Q: What does an ML model of the study of adsorption in HSE06 (starting from r2SCAN's structures) give for a (010)-oriented Zn₃P₂TeO₁₀ surface (P2₁/c, #14)?
A: The OH adsorption energy (HSE06) is 2.22 eV.